Estimates, from a fitted model

compound | ML-estimated thermal conductivity [W/(m K)]
CeV4Sb12 is 1.52
InAsSe3 (Pnma) is 0.87
LiY0.8Lu0.2F4 is 4.51
Cd0.63Sr0.37F2 is 2.04
La2Cu(SO3)4 is 2.14
Cu3NbS3.03Se0.97 is 2.98
P2Nb3Zn6 is 11.8
CoNi3O6 is 4.97
ZnTe2 is 1.52
AgAsS (Pnma) is 0.78
Ni0.8Pd0.2Ag0.95Sb is 26.0
Zn8Sn3Ge is 26.8
FeGeP2 is 13.1
Rb2AgF3 is 0.91
CsAgS is 0.61
Ba5La2Sb6 is 0.83
Sb3SiZr5 is 7.3
KNdGaMo4Se12 is 1.25
GaC6IN4O is 2.65
SrBiO2 is 17.0
CeOSbSe1.4S0.6 is 0.75
Cs3Sb2I6Cl3 is 0.276
Cd1.31Au0.69 is 93
RbK5Se3 is 1.85